ScAlZn7SbPd5 (space group P1) | ML-r²SCAN | average sound velocity 2.21 km s⁻¹
Al5MnSb2 (space group I4/mcm) | ML-r²SCAN | binding energy per atom relative to free atoms (SOC included) 3.24 eV/atom
Mo12 Se16 Tb1 Y1 (space group R-3m) | ML-r²SCAN | bulk modulus 70 GPa
AlZn9In2Ag8 (space group P3) | ML-r²SCAN | elastic anisotropy (universal index) 0.74